Estimates for ideal, clean interfaces

[ML-estimated r2SCAN+rVV10] hexagonal ZrB₂(0001)/cubic CdTe(111)B (remark: this method failed a lab check: work of separation): work of separation = 2.5 J/m²
[ML-estimated r2SCAN+rVV10] La(001) on NaF(110) (rock salt structure) (remark: this method failed a lab check: a work of adhesion's change between two substrates): work of separation = 0.7 J/m²
[ML-estimated r2SCAN+rVV10] face-centered cubic Pb(100)/monoclinic MgWO₄(110) (remark: this method failed a lab check: work of separation): work of separation = 0.4 J/m²
[ML-estimated r2SCAN+rVV10] Os(0001)/rhombohedral MoB2-type MoB₂(01−12) stack (remark: this method has passed no lab check, and failed one on pairs that react): work of separation = 4.1 J/m²
[ML-estimated r2SCAN+rVV10] body-centered cubic Li(110)/tetragonal CuGaSe₂(110) (remark: this method failed a lab check: work of separation): work of separation = 1.5 J/m²
[ML-estimated r2SCAN+rVV10] Ce(111)/Ti-terminated 211 MAX-type Ti₂AlN(0001) stack (remark: this method has passed no lab check, and failed one on pairs that react): work of separation = 3.1 J/m²
[ML-estimated r2SCAN+rVV10] Rh(001)/rock salt-type TaC(001) stack (remark: this method has passed no lab check, and failed one on pairs that react): work of separation = 4.1 J/m²
[ML-estimated r2SCAN+rVV10] A15 W(110)/cubic Nb₃Ge(100): work of separation = 5.2 J/m²